Surrogate-model predictions

bulk 2H-WS2, Re on W's site next to interstitial Ni
functional: estimated HSE06
fixed-charge binding energy for Re_W(0) + Ni_i(0) → Re_W–Ni_i(0): 0.13 eV

beta-Si3N4 (P63/m), first-neighbour pair formed by the B_Si substitutional defect and a single C atom replacing N
functional: estimated HSE06
binding energy at E_F = the valence band's top: 1.6 eV

cuprite Cu2O, one Si atom in place of a host Cu atom and the C_i defect side by side
functional: estimated HSE06
neutral binding energy: 1.88 eV

rock-salt MgO, complex of substitutional Zr on the Mg site and an empty Mg lattice site at nearest-neighbour separation
functional: estimated HSE06
binding energy of the neutral pair: 10.49 eV